Rough figures, taken from calculations and perturbed at random.

What does approximate r2SCAN give for the migration barrier within the (0 0 1) plane of vacancy-mediated silicon diffusion on the tantalum sublattice in WC-type tantalum nitride? about 3.97 eV.
The approximate HSE06 result for the ΔE_seg (In0.25Ga0.75N bulk → interface) of F_i at the In0.25Ga0.75N/GaN(0001) heterointerface (2.85×10¹⁴ cm⁻²) is 0.06 eV.
In approximate HSE06, the binding energy (neutral pair from neutral constituents, positive if bound) associated with Ge on Ga's site next to Li on Ga's site in wurtzite GaN (P63mc) is 3.0 eV.
The value we adopt for the approximate r2SCAN migration barrier within the (0 0 1) plane of Au migration by the interstitial mechanism in AlN (P63mc, wurtzite, charge -1) is 0.39 eV.
Applied to Cu with Cd in solid solution (700 K), approximate r2SCAN gives the segregation free energy at grain boundaries (ΔF_seg) as -0.8 eV.
System: the Ta(Hf) defect in HfO2 (hafnium oxide) (Pca21, #29) (remark: some electrons of Ta_Hf(-3) may be the host's own; some electrons of Ta_Hf(-4) may be the host's own); functional: approximate PBE0; (3−/4−) charge transition level above the VBM: about 5.91 eV.
The approximate HSE06 prediction for the (0/2−) charge transition level above the VBM of a nearest-neighbor N(O)–Si(Al) pair in corundum (alumina) is 6.57 eV.
